Output of a DFT surrogate for real and hypothetical materials (not simulated directly)

According to ML-hybrid DFT (HSE06), IrCuLiO4 (space group Imma) has an estimated electronic band gap of 0.97 eV.

At the ML-G0W0 with spin-orbit coupling level, Al2MgSbAsTe4 (space group R-3m) shows an estimated electronic band gap of 1.11 eV.

At the ML-hybrid DFT (HSE06) level, CsAgO3 (space group C2) shows an estimated electronic band gap of 2.40 eV.

According to ML-hybrid DFT (HSE06), Pd2Ir2Sn4YBa (space group P-3m1) has an estimated electronic band gap of 0.00 eV.

At the ML-HSE06+D3 level, Mo6ThSe2S6 (space group P-1) shows an estimated electronic band gap of 1.44 eV.

According to ML-hybrid DFT (HSE06), Nb6KO15F (space group Pc) has an estimated electronic band gap of 3.88 eV.

At the ML-DD-r2SCANH with spin-orbit coupling level, KHI2 (space group P2_1/m) shows an estimated electronic band gap of 5.87 eV.

At the ML-hybrid DFT (HSE06) level, Pb2Na2Te3 (space group R-3m) shows an estimated electronic band gap of 1.58 eV.

According to ML-hybrid DFT (HSE06), CaCe2O2F4 (space group I4/mmm) has an estimated electronic band gap of 3.48 eV.

At the ML-hybrid DFT (HSE06) level, Ir2NbPb4O10 (space group Cmc2_1) shows an estimated electronic band gap of 0.04 eV.

According to ML-hybrid DFT (HSE06), BeMgK2As2 (space group P-4m2) has an estimated electronic band gap of 1.90 eV.

At the ML-hybrid DFT (HSE06) level, TaTeO4 (space group I4_1/amd) shows an estimated electronic band gap of 0.00 eV.